Estimated by a model fitted to DFT

| Formula | Functional | Remark | Work of separation per unit area [J m-2] |
|---|---|---|---|
| rock-salt NbN(100)/RbO(001) | surrogate r2SCAN+rVV10 | this method failed a lab check: work of separation | 0.33 |
| cubic La(100)/Nb₅Ge₃(110) | surrogate r2SCAN+rVV10 | - | 2.79 |